Approximate values from a learned model for known or invented materials (not first-principles results)

Crystal, Symmetry, Case, Method, Lattice thermal conductivity in 100 nm grains [W/(m K)]
Ag₂NiO₂, C2/c, T/K = 300, ML-r2SCAN+U, 2.6
CdMn₄Te₅, P3m1, T/K = 300, ML-r2SCAN+rVV10, 1.9
K5Ba3AsP2O4F6, Amm2, at 300 K, ML-DFT (r2SCAN), 0.7
Ba₂CrN₃, P1̄, T/K = 300, ML-DFT (r2SCAN), 2.1
LiMnCrO₄, P3₁21, T/K = 300, ML-r2SCAN+U, 9
Tb₃HgCrS₇, P6₃, T/K = 300, ML-DFT (r2SCAN), 0.9
Zr₃Ag₄Bi₄, I4̄2m, T/K = 300, ML-DFT (r2SCAN), 1.5
Sc₄N₂SeS₂, C2/m, T/K = 300, ML-DFT (r2SCAN), 6
Li₆MoN₄, P4₂/nmc, T/K = 300, ML-DFT (r2SCAN), 7
Cs₃La(CO₃)₃, Ama2, T/K = 300, ML-DFT (r2SCAN), 0.6
Y₂O(CN₂)₂, C2/c, T/K = 300, ML-DFT (r2SCAN), 3.5
BeSiAsP, Cc, T/K = 300, ML-r2SCAN+rVV10, 21
DyMoO4H, P21/c, at 300 K, ML-DFT (r2SCAN), 2.8
Sr5Bi3O12Cl, P63, at 300 K, ML-r2SCAN+U, 0.9
K₂Ge(IO₃)₆, R3̄, T/K = 300, ML-DFT (r2SCAN), 1.3
SrNd2O4, Pnma, at 300 K, ML-DFT (r2SCAN), 1.8